Compound, Functional, Remark, n-type SBH [eV]
Pd(100)–single-layer SnO interface, ML-r²SCAN+rVV10 with HSE06 band edges, this method failed a lab check, 2.08
monolayer HfS2 on Ti(0001), ML-r²SCAN+rVV10 with HSE06 band edges, this method failed a lab check, 0.56
monolayer α-In2Se3 (tetrahedral In down) on PdBi2, ML-r²SCAN+rVV10 with HSE06 band edges, this method failed a lab check, 0.13
TiSe₂–single-layer PtS₂ interface, ML-r²SCAN+rVV10 with HSE06 band edges, this method failed a lab check, 1.18
Pt(110)–single-layer phosphorene interface, ML-r²SCAN+rVV10 with HSE06 band edges, this method failed a lab check, 0.42
1T-TaSe₂–single-layer SnS₂ interface, ML-r²SCAN+rVV10 with HSE06 band edges, this method failed a lab check, 0.28
monolayer h-BN on PdBi2, ML-r²SCAN+rVV10 with HSE06 band edges, this method failed a lab check, 2.48
Pt(110)–single-layer TiS₃ interface, ML-r²SCAN+rVV10 with HSE06 band edges, this method failed a lab check, 0.23